Learned estimates of DFT results (not simulated directly)

With ML-r2SCAN+rVV10, we obtain for amorphous Si82Zr18 oxynitride with 53% N (remark: a learned potential made the glass) an E-modulus of 154 GPa.

With ML-GW (G₀W₀@r2SCAN), we obtain for MgSc₄Al₆O₁₆ (C2/m) an estimated Eg of 7.11 eV.

Calculations on U₄TlS₂ (P2₁/m) with ML-r2SCAN, quasi-harmonic to first order yield a mean linear thermal expansion coefficient at 300 K from r2SCAN of 12.2 10⁻⁶/K.

With ML-r²SCAN, we obtain for Sr₄Ta₂O₉ (C2/m) an effective hole mass of 7.4 m0.

Calculations on C2/m MgV2O6(001) on C2/m As2Te3(001) with ML-r2SCAN+rVV10 with HSE06 band edges yield a band offset VBM(MgV₂O₆) − VBM(As₂Te₃) of -2.91 eV.

With ML-r²SCAN, we obtain for Hf₃GeSi₂O₁₂ (I4₁/a) a bulk elastic modulus of 254 GPa.

Calculations on the YPa₂Sn₂Te₃(112) surface (I4/mmm) with ML-r2SCAN+rVV10 yield an electron work function of 3.77 eV.

With ML-GGA-PBEsol, we obtain for CaFe4Zn8 (I4/mmm) an intrinsic resistivity at 300 K of 29.6 μΩ-cm.

Calculations on Te_Mg in ordered Cd₀.₅Mg₀.₅Te (P-4m2) with ML-HSE06 (remark: further charges may be stable) yield a trap level Et − Ev (0/+1) of 0.68 eV.

Calculations on a film of trigonal magnesium chloride (0001) on rhombohedral indium borate (10-14) with ML-r2SCAN+rVV10 with HSE06 band edges yield a band offset VBM(MgCl₂) − VBM(InBO₃) of -0.75 eV.

Calculations on In₀.₉₃₇₅Ga₀.₀₆₂₅As/In₀.₅₆₂₅Al₀.₄₃₇₅P, (001) orientation, at the in-plane lattice constant of In₀.₂₅Al₀.₇₅As with ML-HSE06 + SOC (remark: this method failed a lab check) yield a band offset CBM(In₀.₅₆₂₅Al₀.₄₃₇₅P) − CBM(In₀.₉₃₇₅Ga₀.₀₆₂₅As) of 0.86 eV.

Calculations on a magnesium(0001) coating on fluorite-structured calcium fluoride (110) with ML-r2SCAN+rVV10 (remark: this method failed a lab check) yield a W_sep of 0.44 J/m².

With ML-HSE06, we obtain for the Ca₅MgNbO₈(100) surface (I-4) (from the bulk band edges) an E_vac − E_VBM of 2.81 eV.

Calculations on Li₅PaO₅ (C2/m) with ML-r²SCAN yield a high-frequency relative permittivity of 3.32.

Calculations on a film of tetragonal Ba₂ZnN₂(001) on tetragonal copper gallium sulfide (110) with ML-r2SCAN+rVV10 with HSE06 band edges yield a band offset VBM(Ba₂ZnN₂) − VBM(CuGaS₂) of 1.24 eV.

Calculations on amorphous B0.8Si0.2N1.07 on InAlAs2 with ML-r2SCAN with hybrid band edges (remark: a learned potential made the glass; this method failed a lab check) yield a ΔEc (B₀.₈Si₀.₂N₁.₀₇ minus InAlAs₂) of 2.41 eV.